# Values estimated by a neural network for real and hypothetical materials

[ML-DFT-r2SCAN] trigonal Ca2Nb2Ni3TeAs7 (#164): Poisson ratio = 0.304
[ML-DFT-r2SCAN] monoclinic NbNi2Pt6 (#12): Poisson ratio = 0.335
[ML-r²SCAN+rVV10] trigonal KY2Zr3N6 (#164): Poisson ratio = 0.224
[ML-DFT-r2SCAN] tetragonal Sc4V4Ga3Au8 (#139): Poisson ratio = 0.332
[ML-DFT-r2SCAN] Y3Ni11 (Immm): Poisson ratio = 0.310
[ML-DFT-r2SCAN] tetragonal Sc6Ru5Pt (#115): Poisson ratio = 0.315
[ML-r²SCAN+rVV10] monoclinic MnZrSe4 (#12): Poisson ratio = 0.265
[ML-DFT-r2SCAN] Ho3Rh6Ga2 (Im-3m): Poisson ratio = 0.318
[ML-r²SCAN+U] Mg14CAlO16 (Pmmm): Poisson ratio = 0.193
[ML-DFT-r2SCAN] hexagonal LaGe3Si2 (#191): Poisson ratio = 0.296
[ML-DFT-r2SCAN] orthorhombic AgMgTaO4 (#40): Poisson ratio = 0.336
[ML-DFT-r2SCAN] rhombohedral Co4Rh3 (#166): Poisson ratio = 0.296